{"formula": "CoPt8Rh3", "sg": "R-3, #148", "xc": "ML-r2SCAN meta-GGA", "intraband plasma frequency [eV]": 5.02}
{"formula": "Mg impurity in Cu at T = 600 K", "xc": "ML-r2SCAN meta-GGA", "grain boundary segregation free energy [eV]": -0.46}